| crystal | symmetry | case | functional | result |
|---|---|---|---|---|
| Rb<sub>5</sub>CrSb<sub>2</sub> | R-3m | - | ML-DFT (r2SCAN) | electronic band gap at the r2SCAN level without SOC 0.5 eV |
| Dy<sub>4</sub>Sn<sub>3</sub>O<sub>12</sub> | P-1 | - | ML-DFT (r2SCAN) | index of refraction 2.0 |
| BeZnS<sub>2</sub> | Cm | - | ML-DFT (r2SCAN) | maximum longitudinal piezoelectric voltage coefficient 11 mV m/N |
| Cs<sub>2</sub>CuRhBr<sub>6</sub> | P-3m1 | - | ML-r²SCAN+rVV10 shifted to the HSE06 gap | limiting efficiency of a 0.5-micrometre-thick solar cell based on the direct absorption spectrum 20 % |
| FeMn<sub>4</sub>O<sub>12</sub> | P-1 | - | ML-r²SCAN+U | separation of the two highest valence bands in the VBM spin channel 0.09 eV |
| La<sub>4</sub>BiSb<sub>2</sub>As | P2/m | - | ML-DFT (r2SCAN) | volume per atom 34 A^3/atom |
| Pt<sub>2</sub>CuAu | R-3m | - | ML-DFT (r2SCAN) | α<sub>s</sub> (opaque sample) 29 % |
| Ac<sub>2</sub>SiO<sub>5</sub> | Pnnm | interstitial hydrogen atom (H<sub>i</sub>) | ML-r²SCAN, against HSE06's band edges | depth of the defect's deepest level from the nearer band edge 1.7 eV |
| Ti<sub>5</sub>VBe<sub>2</sub>B<sub>10</sub> | Amm2 | - | ML-DFT (r2SCAN) | interband part of Im ε(ω) at a photon energy of 0.5 eV 38 |
| Mg8Mn4Sb7P | P4/mmm | - | ML-DFT (r2SCAN) | mean-field ordering temperature 1004 K |
| LaCuSn<sub>2</sub>Al | Imm2 | - | ML-DFT (r2SCAN) | ratio of absorption cross-section to particle volume for a small sphere suspended in water at wavelengths of 700 to 1350 nm 4.3 μm²/μm³ |
| Zr<sub>2</sub>CdBiPt<sub>3</sub>O<sub>12</sub> | I-4m2 | - | ML-DFT (r2SCAN) | reflectivity (450 nm) 27 % |
| CaCuSb | F-43m | - | ML-DFT (r2SCAN) | E<sub>coh</sub> 3.5 eV per atom |
| LiCuNi2AgGe | P-6 | - | ML-DFT (r2SCAN) | worst-axis resistivity scaling figure of merit ρ<sub>0</sub> × λ 14 ×10⁻¹⁶ Ω m² |
| LaScSiO<sub>5</sub> | C2/c | for T = 300 K | ML-DFT (r2SCAN) | LTC along the c-axis 4 W/(m·K) |
| LaLuSeICl<sub>3</sub> | Pnma | - | ML-r²SCAN+rVV10 | C44 17 GPa |